# Properties predicted by machine learning

crystal & symmetry & theory & K$_{0}$ [GPa] \\
\hline
magnesium metaborate & I4$_{1}$/acd & ML-r²SCAN & 152 \\
CaPr4Al & P-3m1 & ML-GGA-PBEsol & 32 \\
Rb$_{4}$Zr$_{5}$O$_{12}$ & R$\bar{3}$ & ML-r2SCAN+rVV10 & 90 \\
ZrNi$_{4}$Hf$_{2}$ & P4$_{2}$/mnm & ML-r²SCAN & 168 \\